Surrogate-model predictions

Q: What does ML-r2SCAN+rVV10 give for MoN (10-10) [P63mc]/W2B (001) [I4/mcm]?
A: The ideal work of separation (W_sep) is 5.5 J m⁻².

Q: What does ML-r2SCAN+rVV10 give for TbZn (100) [Pm-3m]/CuI (110) [F-43m] (remark: this method failed a lab check: work of separation)?
A: The ideal work of separation (W_sep) is 1.8 J m⁻².

Task: estimate the ML-r2SCAN+rVV10 result for Al (111) [Fm-3m]/Bi2Te3 (0001) [R-3m] (remark: this method failed a lab check: work of separation).
Answer: ideal work of separation (W_sep) 0.5 J m⁻²

Task: estimate the ML-r2SCAN+rVV10 result for ZrTe (10-11) [P-6m2]/CdSnAs2 (110) [I-42d] (remark: this method failed a lab check: work of separation).
Answer: ideal work of separation (W_sep) 1.7 J m⁻²

Task: estimate the ML-r2SCAN+rVV10 result for Fm-3m MgSe(100) on Pm-3m BaZrO3(100).
Answer: ideal work of separation (W_sep) 0.7 J m⁻²

Task: estimate the ML-r2SCAN+rVV10 result for NdSb (100) [Fm-3m]/Mo (110) [Im-3m].
Answer: ideal work of separation (W_sep) 2.4 J m⁻²

Q: What does ML-r2SCAN+rVV10 give for SrZrO3 (110) [Pm-3m]/CdS (11-20) [P63mc]?
A: The ideal work of separation (W_sep) is 0.7 J m⁻².

Q: What does ML-r2SCAN+rVV10 give for WSi2 (001) [I4/mmm]/PbSe (100) [Fm-3m] (remark: this method failed a lab check: work of separation)?
A: The ideal work of separation (W_sep) is 1.6 J m⁻².

Q: What does ML-r2SCAN+rVV10 give for NbB (001) [Cmcm]/PdHg (101) [P4/mmm]?
A: The ideal work of separation (W_sep) is 3 J m⁻².

Q: What does ML-r2SCAN+rVV10 give for La (0001) [P63/mmc]/ZrSi (111) [Cmcm]?
A: The ideal work of separation (W_sep) is 2.4 J m⁻².

Task: estimate the ML-r2SCAN+rVV10 result for W2C (010) [Pbcn]/ThNi2 (0001) [P6/mmm].
Answer: ideal work of separation (W_sep) 5 J m⁻²

Q: What does ML-r2SCAN+rVV10 give for Gd2BiO2 (001) [I4/mmm]/TiB2 (10-12) [P6/mmm]?
A: The ideal work of separation (W_sep) is 2.7 J m⁻².

Q: What does ML-r2SCAN+rVV10 give for WN (10-10) [P-6m2]/FePt (100) [P4/mmm]?
A: The ideal work of separation (W_sep) is 2.9 J m⁻².

Q: What does ML-r2SCAN+rVV10 give for SrNbO3 (010) [Pnma]/CaSnO3 (010) [Pnma] (remark: this method failed a lab check: work of separation)?
A: The ideal work of separation (W_sep) is 3.1 J m⁻².

Q: What does ML-r2SCAN+rVV10 give for NiAl (110) on rutile-structured GeO2 (101) (remark: this method failed a lab check: a work of adhesion's change between two substrates)?
A: The separation work is 2.2 J m⁻².

Task: estimate the ML-r2SCAN+rVV10 result for Sr (001) on Ni2Si (101) (remark: this method has passed no lab check, and failed one on pairs that react).
Answer: separation work 2.1 J m⁻²

Task: estimate the ML-r2SCAN+rVV10 result for Cmcm NbB(111) on P4/mmm TiAl(001).
Answer: ideal work of separation (W_sep) 5.2 J m⁻²

Task: estimate the ML-r2SCAN+rVV10 result for Al(001) on VC(110) (rock salt structure) (remark: this method has passed no lab check, and failed one on pairs that react).
Answer: separation work 3.7 J m⁻²

Q: What does ML-r2SCAN+rVV10 give for P63/mmc Ru(10-11) on P63/mmc Nb2AlC(0001)?
A: The ideal work of separation (W_sep) is 5.9 J m⁻².

Task: estimate the ML-r2SCAN+rVV10 result for Fm-3m Rh(100) on Pm-3n Nb3Ge(110).
Answer: ideal work of separation (W_sep) 5.7 J m⁻²

Task: estimate the ML-r2SCAN+rVV10 result for Fm-3m TaN(100) on P63/mmc WB2(10-12).
Answer: ideal work of separation (W_sep) 3.7 J m⁻²

Q: What does ML-r2SCAN+rVV10 give for Al (111) [Fm-3m]/SrTa2O6 (101) [Pnma] (remark: this method failed a lab check: work of separation)?
A: The ideal work of separation (W_sep) is 0.8 J m⁻².

Q: What does ML-r2SCAN+rVV10 give for ScB2 (11-20) [P6/mmm]/Ta3N5 (110) [Cmcm] (remark: this method failed a lab check: work of separation)?
A: The ideal work of separation (W_sep) is 3.8 J m⁻².

Q: What does ML-r2SCAN+rVV10 give for PbBrF (001) [P4/nmm]/MgO (100) [Fm-3m]?
A: The ideal work of separation (W_sep) is 0.3 J m⁻².